Estimates for ideal, clean interfaces

estimated r2SCAN+rVV10 predicts that P4/mmm CuAu(101) on R-3 ZnPdF6(01-12) (remark: this method failed a lab check: work of separation) has an ideal work of separation of 1.15 J/m2.
estimated r2SCAN+rVV10 predicts that Immm Rb2PtS2(011) on R-3 CaSnO3(01-12) has an ideal work of separation of 0.52 J/m2.
estimated r2SCAN+rVV10 gives trigonal V6C5(0001) deposited on rhombohedral TlSbTe2(0001) (remark: this method failed a lab check: work of separation) an ideal work of separation of 0.78 J/m2.
estimated r2SCAN+rVV10 predicts that hexagonal Tm(10-10) deposited on cubic AlAs(110) (remark: this method failed a lab check: work of separation) has an ideal work of separation of 2.23 J/m2.